Q: What does ML-r2SCAN give for ThMg [Pm-3m]?
A: The speed of sound (longitudinal) is 3.53 km s⁻¹.

Task: estimate the ML-r2SCAN result for TiAl3 [I4/mmm].
Answer: speed of sound (longitudinal) 8.34 km s⁻¹

Task: estimate the ML-r²SCAN+rVV10 result for In5AgTe8 [C2].
Answer: speed of sound (longitudinal) 2.89 km s⁻¹

Q: What does ML-r2SCAN give for BiMg2Pd2 [I4/mmm]?
A: The speed of sound (longitudinal) is 3.62 km s⁻¹.

Q: What does ML-r²SCAN+rVV10 give for Cu4RuTa [Pmn2_1]?
A: The speed of sound (longitudinal) is 5.10 km s⁻¹.

Task: estimate the ML-r2SCAN result for GaMn8Y3Si6Ge [Immm].
Answer: speed of sound (longitudinal) 5.83 km s⁻¹

Task: estimate the ML-r²SCAN+rVV10 result for In2PtAuAs2 [P-6m2].
Answer: speed of sound (longitudinal) 3.56 km s⁻¹

Q: What does ML-r2SCAN give for Mn6NiPtN2 [P4/mmm]?
A: The speed of sound (longitudinal) is 5.63 km s⁻¹.

Q: What does ML-r2SCAN give for GeNb2O6 [C2/c]?
A: The speed of sound (longitudinal) is 6.09 km s⁻¹.

Q: What does ML-r2SCAN give for MgIn [P4/nmm]?
A: The speed of sound (longitudinal) is 3.63 km s⁻¹.

Task: estimate the ML-r2SCAN result for Nb3Y2 [C2/m].
Answer: speed of sound (longitudinal) 4.38 km s⁻¹

Task: estimate the ML-r2SCAN result for GaIrAl [P-62m].
Answer: speed of sound (longitudinal) 4.95 km s⁻¹

Task: estimate the ML-r2SCAN result for AlAu3Sr2 [Cm].
Answer: speed of sound (longitudinal) 3.07 km s⁻¹

Q: What does ML-r2SCAN give for Pd3SnAg2Nb3 [P2]?
A: The speed of sound (longitudinal) is 4.76 km s⁻¹.

Q: What does ML-r2SCAN give for Rh3Ir7 [C2/m]?
A: The speed of sound (longitudinal) is 5.76 km s⁻¹.

Task: estimate the ML-r2SCAN result for Fe4Nb6P4N [Pm].
Answer: speed of sound (longitudinal) 6.84 km s⁻¹